ML-r²SCAN+rVV10 gives the (110) surface of Na5WO4N in Cmc21 an ionization energy of 4.05 eV.
ML-DFT-HSE06 gives Pb3Ti2O7 in Imm2 an electronic permittivity of 5.94.